ML-r2SCAN+U shifted to the HSE06 gap gives USr2KO5 (space group Immm) a n_c(589 nm) of 1.91.

ML-r2SCAN shifted to the HSE06 gap gives Tb2O2S (space group I4/mmm) a photon energy hν at the 10 per micron onset of direct absorption of 4.75 eV.

ML-HSE06 predicts that Ti7Hf2Sr2O19 (space group Pnma) has a reflectance R (hν < E_g) of 0.164.

ML-r2SCAN predicts that Bi2Cr3S2 (space group C2/m) has an elastic tensor component C11 of 80 GPa.

ML-r2SCAN predicts that Hf3Au2 (space group P21) has a C_abs/V of a small sphere in water (700–1350 nm) of 4.87 μm²/μm³.

ML-r2SCAN+rVV10 predicts that amorphous Si0.57Al0.3La0.13O0.71N0.71 (remark: a learned potential made the glass) has a mean bond length of 1.926 angstrom.

ML-r2SCAN predicts that CuLiRbCsS2 (space group P1) (evaluated at temperature T = 300 K) has a 100 × τ_4ph⁻¹/τ_total⁻¹ for heat-carrying modes of 13.2.

ML-r2SCAN predicts that Sn2Ga2Sr2Ba (space group Immm) has a ΔH_f (incl. SOC) of -0.72 eV per atom.

ML-r2SCAN+rVV10 predicts that TaP(101) on a CoB(001) substrate has a V_CPD of -0.31 eV.

ML-r2SCAN shifted to the HSE06 gap predicts that KMgCO3F (space group P-62m) has a n_⊥c (λ = 589 nm) of 1.53.

ML-r2SCAN gives GaPtLa (space group P-62m) a 550 nm reflectance of 52.2 %.

ML-r2SCAN predicts that Ta2Pt9In (space group P4/mmm) has a reflection dip wavelength λ_dip of 614 nm.

ML-r2SCAN gives SrMg3(CO3)4 (space group R32) a piezoelectric stress coefficient e_33 maximized over crystal orientation of 0.41 C m⁻².

ML-r2SCAN predicts that HfS (space group Cmcm) has an average imaginary part of the interband relative permittivity (800–2500 nm) of 24.6.

ML-HSE06 gives the Y2Ca3S6(110) surface (space group C2/m) (from the bulk band edges) an electron affinity of 2.79 eV.

ML-r2SCAN gives Ni3Ca2Si5 (space group Ibam) a 450 nm reflectance of 42.6 %.

ML-r2SCAN+rVV10 gives Zn4CdTe4S (space group I-4) a bulk modulus of 54 GPa.

ML-r2SCAN+rVV10 gives hexagonal CdS(11-20) on a CaIn2P2(10-10) substrate an interface dipole potential step ΔV of 1.03 eV.

ML-r2SCAN gives Mn5Ge2 (space group R-3m) a bulk resistivity × electron mean free path of 17.5 ×10⁻¹⁶ Ω m².

ML-r2SCAN predicts that FeYSr3N4 (space group P-6c2) has a 650 nm reflectance of 22.3 %.

ML-r2SCAN predicts that Ca3SbPd11S7 (space group Imm2) has an RMS Fermi velocity of 2.30 ×10⁵ m/s.

ML-r2SCAN+rVV10 predicts that Ti2BaTe6 (space group C2/m) has a bulk resistivity × electron mean free path of 62.2 ×10⁻¹⁶ Ω m².

ML-r2SCAN gives Sn4Pd3Co (space group R3) an unscreened Drude plasma frequency ħω_p of 3.24 eV.

ML-GW (G0W0 from r2SCAN) gives Cd3CaO4 (space group P-43m) a predicted band gap including spin-orbit coupling of 2.18 eV.